Estimates, from a fitted model

# ML-estimated bulk modulus [gigapascals]; ML-estimated Youngs modulus [GPa]; ML-estimated ΔH_f [eV/atom]; ML-estimated Debye temperature [kelvin]
Cs2ZnC4As4 (space group R-3c): 17 18.3 0.23 138
Ba2.96Ca0.04FeNb2O9: 140 179 -3.02 424
Pt3Bi4Sn6O18: 150 152 -1.52 342
AlHSe2: 27 37.0 -0.67 227
Tb2Y4O9 (space group Pbcn, No. 60): 140 173 -3.90 442
CuSc15N3O31: 160 168 -3.21 560
GdO2: 160 167 -3.28 402
WNiDyLiO6: 150 183 -2.54 435
In3.92Fe0.08Sn3O12: 190 196 -1.90 439
Ca5P3O12.1F0.9H0.025: 100 107 -3.34 552
Cr2MgSe4: 74 71 -0.93 266
Cd2CuS3: 67 55 -0.60 237
Te4Y3: 49 68 -1.61 214
PbMn2C: 90 106 -0.01 256
MgCsF3: 44 65 -3.56 324
MnEu2O3: 110 142 -2.89 367